Quick answer: HgO0.75S0.25 (space group Pnma) has a room-temperature ML-estimated enthalpy of formation of -0.51 eV/atom.
Fe₃C₂ (Pnma) — ML-estimated energy of formation: 0.21 eV/atom
Meanwhile, the ML-estimated elastic constant C12 of Re₀.₁W₀.₉B₂ is 120 GPa.
KC₃SeH₃N₂O₃ (RT): ML-estimated static dielectric constant = 5.3
Note that the room-temperature ML-estimated total thermal conductivity of CuBaSb (P6₃/mmc) is 2.4 W m⁻¹ K⁻¹.
CoI3 | ML-estimated Debye temperature Θ_D | 110 K
The room-temperature ML-estimated volume per atom of Sc57Co13 is 21 Å³.
ML-estimated formation enthalpy of V₂P at 300 K: -0.83 eV/atom
Similarly, the ML-estimated formation enthalpy of Mo₂Lu is -0.03 eV/atom.
Update: K₂PtSb₀.₈Ga₀.₂ ML-estimated thermal conductivity κ is 1.2 W/mK.
ML-estimated static permittivity of Ta₃LaCa₃O₁₂ is 25.8 at RT.
The ML-estimated thermal conductivity of ScI₃ is close to 0.91 W/(m K).